ML-HSE06 hybrid DFT predicts that CaMnGe [Pnma] has an estimated band gap of 0.5 eV. ML-HSE06 hybrid DFT gives Ba2LiMg3Cr3P6O24 [P-1] an estimated band gap of 3.3 eV. ML-HSE06 hybrid DFT gives Y3NiAl3Si2 [P-62m] an estimated band gap of 0.0 eV. ML-HSE06 hybrid DFT predicts that KNaNbOF5 [P-1] has an estimated band gap of 6.7 eV. ML-evGW0 predicts that magnesium silicon nitride (MgSiN2) [I-42d] has an estimated band gap of 5.8 eV. ML-HSE06 hybrid DFT gives MgO24P6Zr4 [Pc] an estimated band gap of 6.4 eV. ML-HSE06+D3 gives Ba2Bi2La4O12Sr [P3m1] an estimated band gap of 3.6 eV. ML-HSE06 hybrid DFT gives HfO3Zr2 [P-62m] an estimated band gap of 0.0 eV. ML-HSE06 hybrid DFT gives Ca8Nb3O18Sb [P1] an estimated band gap of 5.0 eV. ML-HSE06 hybrid DFT predicts that Mg2GaAlO5 [Ima2] has an estimated band gap of 4.6 eV. ML-HSE06 hybrid DFT gives ordered CdSe0.75S0.25 [I41] an estimated band gap of 1.6 eV. ML-GW (G0W0@r²SCAN) predicts that BCl3OSr [P21/c] has an estimated band gap of 8.9 eV. ML-HSE06 hybrid DFT predicts that Li3O12Sc3Te2 [Ia-3d] has an estimated band gap of 5.3 eV. ML-HSE06 hybrid DFT predicts that Sr2HgO2Br2 [C2/m] has an estimated band gap of 4.5 eV. ML-HSE06 hybrid DFT predicts that KTaTe2 [P63/mmc] has an estimated band gap of 1.0 eV. ML-HSE06 hybrid DFT predicts that ClH2IO2Sr2 [P3m1] has an estimated band gap of 4.5 eV.